{"formula": "ZrCu₂Ga", "sg": "Fm3̄m, cubic", "xc": "ML-r2SCAN+rVV10", "ρ [g/cc]": 8.1}
{"formula": "Ca₁₁Nb₂Si₆F₁₃", "sg": "Imm2, orthorhombic", "xc": "ML-DFT-r2SCAN", "ρ [g/cc]": 3.2}
{"formula": "Tb₂InO", "sg": "Cmcm, orthorhombic", "xc": "ML-DFT-r2SCAN", "ρ [g/cc]": 8.8}
{"formula": "Zr₆Fe₈NiIrPt₈", "sg": "C2/m, monoclinic", "xc": "ML-DFT-r2SCAN", "ρ [g/cc]": 13}